ML-r2SCAN gives AlAg2Zr2 (No. 12) an elastic tensor component C66 of 46.1 GPa.

ML-r2SCAN+rVV10 shifted to the HSE06 gap predicts that K2GeTe4 (No. 62) has a long-wavelength birefringence of 0.71.